Estimates for ideal, clean interfaces

1. PtS2(0001) with a CaZn2P2(0001) overlayer: estimated r²SCAN+rVV10 work of interfacial separation 0.45 J/m^2
2. Pm-3m LaCd(100) on P4/nmm ZrS(001): estimated r²SCAN+rVV10 work of interfacial separation 1.39 J/m^2